A fitted model's guesses for possibly hypothetical materials (not simulated directly).

We ran ML-r²SCAN+rVV10 on Y4CuTe8 (space group I4/mmm, #139) and found that its bulk modulus is 51.7 GPa.
When Ta15RhB16 (space group C2, #5) is calculated with ML-r2SCAN, the bulk modulus is 298 GPa.
When HfBaF6 (space group Pm-3m) is calculated with ML-r²SCAN+rVV10, the bulk modulus is 62 GPa.
We ran ML-r2SCAN on Sc9Ni2Sn2Ru7 (space group Pc) and found that its bulk modulus is 141 GPa.